Estimated by a model fitted to DFT

* Pm-3m HoMg(100) on Pm-3m TiIr3(110): surrogate r2SCAN+rVV10 work of separation 4.69 J/m²